Estimates for ideal, clean interfaces

[ML-predicted r2SCAN+rVV10] NaScO2 (10-14)/cubic ZnS (110): work per unit area to separate the interface into two free surfaces = 0.47 J/m2
[ML-predicted r2SCAN+rVV10] NiMnSb (100)/TaMoN (001): work per unit area to separate the interface into two free surfaces = 2.14 J/m2
[ML-predicted r2SCAN+rVV10] TmAu (110)/InP (110) (remark: this method failed a lab check: work of separation): work per unit area to separate the interface into two free surfaces = 1.83 J/m2
[ML-predicted r2SCAN+rVV10] Ti3AlN (100)/cubic SrZrO3 (100) (remark: this method failed a lab check: work of separation): work per unit area to separate the interface into two free surfaces = 2.7 J/m2
[ML-predicted r2SCAN+rVV10] P63/mcm Hf5Si3(10-10) on R-3m Bi(01-12): work per unit area to separate the interface into two free surfaces = 2.38 J/m2
[ML-predicted r2SCAN+rVV10] Rh (111)/CaO2H2 (0001) (remark: this method failed a lab check: work of separation): work per unit area to separate the interface into two free surfaces = 0.57 J/m2
[ML-predicted r2SCAN+rVV10] Hf2Ge (211)/TiB2 (10-11): work per unit area to separate the interface into two free surfaces = 3.5 J/m2
[ML-predicted r2SCAN+rVV10] InS (010)/Sr2PdO3 (101): work per unit area to separate the interface into two free surfaces = 0.71 J/m2
[ML-predicted r2SCAN+rVV10] film of RuAl (110) on rock salt-type TiC (110) (remark: this method has passed no lab check, and failed one on pairs that react): reversible work per unit area to separate the interface into two free surfaces = 4.61 J/m2
[ML-predicted r2SCAN+rVV10] GdVO4 (100)/LuNbO4 (22-1): work per unit area to separate the interface into two free surfaces = 1.33 J/m2
[ML-predicted r2SCAN+rVV10] IrGe4 (10-11)/PbTe (100) (remark: this method failed a lab check: work of separation): work per unit area to separate the interface into two free surfaces = 0.86 J/m2
[ML-predicted r2SCAN+rVV10] P6/mmm HfB2(0001) on I4/mmm MoSi2(101): work per unit area to separate the interface into two free surfaces = 4.54 J/m2
[ML-predicted r2SCAN+rVV10] film of Mg (0001) on fluorite-type CeO2 (111) (remark: this method failed a lab check: a work of adhesion's change between two substrates): reversible work per unit area to separate the interface into two free surfaces = 1.69 J/m2
[ML-predicted r2SCAN+rVV10] InI (111)/TlI (111): work per unit area to separate the interface into two free surfaces = 0.37 J/m2
[ML-predicted r2SCAN+rVV10] VIr3 (100)/BaO (100) (remark: this method failed a lab check: work of separation): work per unit area to separate the interface into two free surfaces = 2.13 J/m2
[ML-predicted r2SCAN+rVV10] ThN (100)/Y2BiO2 (001): work per unit area to separate the interface into two free surfaces = 1.75 J/m2
[ML-predicted r2SCAN+rVV10] InTe (111)/rhombohedral Ga2O3 (10-11) (remark: this method failed a lab check: work of separation): work per unit area to separate the interface into two free surfaces = 0.92 J/m2
[ML-predicted r2SCAN+rVV10] film of Hf (0001) on rock salt-type TiN (001) (remark: this method has passed no lab check, and failed one on pairs that react): reversible work per unit area to separate the interface into two free surfaces = 3.16 J/m2
[ML-predicted r2SCAN+rVV10] Pnma YScO3(001) on Fm-3m RbCl(110): work per unit area to separate the interface into two free surfaces = 0.63 J/m2
[ML-predicted r2SCAN+rVV10] P42/m PdS(101) on Pm-3m Ca3PN(110): work per unit area to separate the interface into two free surfaces = 2.02 J/m2
[ML-predicted r2SCAN+rVV10] PrMg (100)/YPtSb (110) (remark: this method failed a lab check: work of separation): work per unit area to separate the interface into two free surfaces = 2.07 J/m2
[ML-predicted r2SCAN+rVV10] TiSi2 (001) (Cmcm)/wurtzite CuI (10-10) (remark: this method failed a lab check: work of separation): work per unit area to separate the interface into two free surfaces = 1.14 J/m2
[ML-predicted r2SCAN+rVV10] FePt (101)/BaSiO3 (001) (remark: this method failed a lab check: work of separation): work per unit area to separate the interface into two free surfaces = 0.88 J/m2
[ML-predicted r2SCAN+rVV10] Pm-3m SrHg(110) on Fm-3m Rb2Se(110) (remark: this method failed a lab check: work of separation): work per unit area to separate the interface into two free surfaces = 0.74 J/m2
[ML-predicted r2SCAN+rVV10] CuSbS2 (001)/Ba2TiO4 (001): work per unit area to separate the interface into two free surfaces = 0.73 J/m2
[ML-predicted r2SCAN+rVV10] film of Pb (111) on delafossite-type PtCoO2 (11−20) (remark: this method has passed no lab check, and failed one on pairs that react): reversible work per unit area to separate the interface into two free surfaces = 1.66 J/m2
[ML-predicted r2SCAN+rVV10] NiSi (111)/Al (111): work per unit area to separate the interface into two free surfaces = 3.08 J/m2
[ML-predicted r2SCAN+rVV10] P42/mnm IrO2(100) on R-3m Bi(01-12): work per unit area to separate the interface into two free surfaces = 1.69 J/m2
[ML-predicted r2SCAN+rVV10] HoMg (100)/ErMg (111): work per unit area to separate the interface into two free surfaces = 2.13 J/m2
[ML-predicted r2SCAN+rVV10] F-43m AlSb(110) on F-43m BP(110): work per unit area to separate the interface into two free surfaces = 1.31 J/m2
[ML-predicted r2SCAN+rVV10] ThOS (001)/SrHfO3 (010): work per unit area to separate the interface into two free surfaces = 0.97 J/m2
[ML-predicted r2SCAN+rVV10] CoSn (0001)/MgB4 (001) (remark: this method failed a lab check: work of separation): work per unit area to separate the interface into two free surfaces = 3.61 J/m2